monoclinic UWO6 in P2_1/c, #14; ML-r²SCAN with spin–orbit coupling; VB spin splitting 0.00 meV
orthorhombic ZnScGaO4 in Imma, #74; ML-r²SCAN shifted to the HSE06 gap; V-number 38.1
cubic GaSbS3 in P2_13, #198; ML-r2SCAN; F_vib(50 K) 34.6 meV/atom
orthorhombic Mg3AuZn3 in Imm2, #44; ML-r2SCAN; DOS(E_F) 0.275 per eV per atom
tetragonal Ac2CaPd3Zn4 in P-4m2, #115; ML-r2SCAN; N(E_F) 0.553 per eV per atom
orthorhombic LuFeCo3P4O17 in Pnma, #62; ML-HSE06; magnetic moment per atom 0.003 μB/atom
Ag2AuGe in Pmmn; ML-r2SCAN; imaginary part of the interband dielectric function at 0.5 eV 61
La3CuPt3 in Imm2; ML-r2SCAN; N(E_F) 0.659 per eV per atom